Y₃Al₅O₁₂(110)/SrWO₄(101) stack by ML-r²SCAN+rVV10 (remark: this method failed a lab check) -> interface separation energy 1.68 J m⁻²
B₂CS₂Si (I4/mmm, no. 139), Si antisite on the C site (Si_C) by ML-r²SCAN+rVV10 with HSE06 band edges (remark: further charges may be stable) -> E(0/−) - E_VBM 1.42 eV
SrMgTe2 (P2/m), (10-1) surface, from the bulk band edges by ML-DFT-HSE06 -> IP 5.09 eV
La₂Mn₁₀O₂₅Si₂ (Pm, no. 6) by ML-PBEsol+U -> high-frequency dielectric constant 6.31
CuO₃Ra₂ (Immm, no. 71) by ML-PBEsol+U -> low-frequency dielectric constant 20.2
Fe₂Ni₃Sn (R3m, no. 160) by ML-DFT-r2SCAN -> estimated bandgap energy 0.00 eV
CuSe₂(101)/SiSe₂(010) Schottky contact by ML-r²SCAN+rVV10 with HSE06 band edges (remark: this method failed a lab check) -> barrier height Φ_Bn 1.35 eV
C₂Lu₂O₇ (110) surface (C2/m, no. 12), from the bulk band edges by ML-DFT-r2SCAN -> IP 7.29 eV
CaZn2Ti8O19 (P1) by ML-DFT-r2SCAN -> modulus of elasticity in shear 61 GPa
AlCdSbTe (R3m, no. 160) by ML-r²SCANh -> low-frequency dielectric constant 10.8
a-Ge₁₀S₅₆Si₃₄ by ML-r²SCAN+rVV10 (remark: a learned potential made the glass) -> volumetric mass density 2.22 g/cm^3
LiGaO₂ (lithium gallate) (R-3m, no. 166), at a temperature of 300 K by ML-DFT-r2SCAN -> lattice thermal conductivity κ_pure of isotopically pure material 10.8 W m⁻¹ K⁻¹